Neural-network predictions (not calculations):

Al14Ag32Ta3Zr9 (space group P4mm) by ML-r2SCAN => cohesive energy per atom 3.97 eV/atom
Ni2In2VLa3B12 (space group Cmc21) by ML-r2SCAN => cohesive energy per atom 5.71 eV/atom